# Neural-network predictions

When RbSmS<sub>2</sub>(10-14) deposited on AlInAs<sub>2</sub>(100) [zincblende (110)] is calculated with ML-r2SCAN+rVV10 with HSE06 band edges (remark: 4f levels left out), the E<sub>v</sub>(RbSmS<sub>2</sub>) - E<sub>v</sub>(AlInAs<sub>2</sub>) is -1.43 eV. When the Mg_Sb + Sb_Mg antisite pair in MgSb<sub>2</sub>O<sub>4</sub> (C2/m) (charge: 0) is calculated with ML-r2SCAN+rVV10, the formation energy of a close antisite pair is 1.83 eV. We ran ML-r2SCAN+rVV10 on 1L MoTe<sub>2</sub> supported on Ti<sub>2</sub>CCl<sub>2</sub> and found that its unrelaxed interfacial cleavage energy is 0.27 J m⁻². When Na<sub>4</sub>Zn<sub>2</sub>I<sub>3</sub>Br<sub>3</sub>Cl<sub>2</sub> (C2/c) is calculated with ML-r2SCAN+rVV10, the hole eff. mass is 2.73 m_0. We ran ML-DFT-PBEsol on the (01-12) surface of ScTi2B2N2 (P-3m1) and found that its surface energy σ is 2.20 J m⁻². When Ag<sub>2</sub>MnCl<sub>4</sub> (I-42m) is calculated with ML-r2SCAN+U+rVV10, the hole eff. mass is 2.87 m_0. When LaTaON<sub>2</sub> (R3) is calculated with ML-r2SCAN+rVV10, the compression modulus is 194 GPa. When CaNiP2O7 (P-3) is calculated with ML-r2SCAN+U, the shear modulus of elasticity is 48.9 GPa. We ran ML-DFT-r2SCAN on Fe in Ti at 700 K and found that its GB segregation free energy is -0.38 eV. When Ge(110)/SrO<sub>2</sub>(001) is calculated with ML-r2SCAN+rVV10 (remark: this method failed a lab check), the W<sub>sep</sub> is 1.13 J m⁻². We ran ML-DFT-r2SCAN on Li4Hf2Cu2SbP5S20 (P-1) and found that its compression modulus is 21.5 GPa. When TlPb<sub>2</sub>Mg<sub>2</sub>Cr<sub>3</sub>O<sub>12</sub> (I4<sub>1</sub>/acd) is calculated with ML-r2SCAN+U, the compression modulus is 143 GPa.